# ML estimates (not calculations)

When Si8Li7P3O4 (P-1) is calculated with ML-r2SCAN+rVV10, the estimated hydrostatic deformation potential of the gap (dE_g/dlnV) is 1.27 eV.
When K2PdI2Br4 (I4/mmm) is calculated with ML-r2SCAN+rVV10, the estimated hydrostatic deformation potential of the gap (dE_g/dlnV) is 3.67 eV.
When NaTiBO4 (I-4) is calculated with ML-r2SCAN, the estimated hydrostatic deformation potential of the gap (dE_g/dlnV) is -1.39 eV.
When Zn2BiPSe6 (Cmmm) is calculated with ML-r2SCAN+rVV10, the estimated hydrostatic deformation potential of the gap (dE_g/dlnV) is 1.58 eV.
When LuAgSnSe3 (Cmcm) is calculated with ML-r2SCAN, the estimated hydrostatic deformation potential of the gap (dE_g/dlnV) is 2.17 eV.
When Li2ZnSiTe4 (I-42m) is calculated with ML-r2SCAN+rVV10, the estimated hydrostatic deformation potential of the gap (dE_g/dlnV) is 1.12 eV.
We ran ML-r2SCAN+rVV10 on Gd(SH)S (R-3m) and found that its estimated hydrostatic deformation potential of the gap (dE_g/dlnV) is 1.53 eV.
We ran ML-r2SCAN on CaNb(PO4)2 (C2/m) and found that its estimated hydrostatic deformation potential of the gap (dE_g/dlnV) is 0.70 eV.
When Al2As4S13 (P-1) is calculated with ML-r2SCAN+rVV10, the estimated hydrostatic deformation potential of the gap (dE_g/dlnV) is 0.70 eV.
When CaMnHf2Se6 (P-31m) is calculated with ML-r2SCAN, the estimated hydrostatic deformation potential of the gap (dE_g/dlnV) is 2.83 eV.
When As2Ti3Ta(PO4)6 (R3) is calculated with ML-r2SCAN+U, the estimated hydrostatic deformation potential of the gap (dE_g/dlnV) is -0.29 eV.
When AgPd2S4 (P2/m) is calculated with ML-r2SCAN, the estimated hydrostatic deformation potential of the gap (dE_g/dlnV) is 0.50 eV.
When Ba8MgMn3Ir4O24 (R-3m) is calculated with ML-r2SCAN, the estimated hydrostatic deformation potential of the gap (dE_g/dlnV) is 1.30 eV.
When RaAg2F4 (I41/a) is calculated with ML-r2SCAN, the estimated hydrostatic deformation potential of the gap (dE_g/dlnV) is 0.85 eV.
When Mg6Bi2Te3O18 (Immm) is calculated with ML-r2SCAN, the estimated hydrostatic deformation potential of the gap (dE_g/dlnV) is -3.17 eV.
We ran ML-r2SCAN on ScTiTaO6 (P-31c) and found that its estimated hydrostatic deformation potential of the gap (dE_g/dlnV) is -2.42 eV.